A fitted model's guesses for real and hypothetical materials

When Na6Ca2Hf2ScBiSe12 (space group P-1) is calculated with ML-r²SCAN, the electronic contribution to the dielectric constant from r2SCAN is 6.37.

When Nd3SbO7 (space group Cmcm) is calculated with ML-HSE, the ion-clamped dielectric constant is 3.93.

We ran ML-r²SCAN and HSE06 on BaRuO4 (space group I41/amd) and found that its ion-clamped dielectric constant is 3.26.

When Cs2LiScF6 (space group I-4m2) is calculated with ML-HSE, the ion-clamped dielectric constant is 2.20.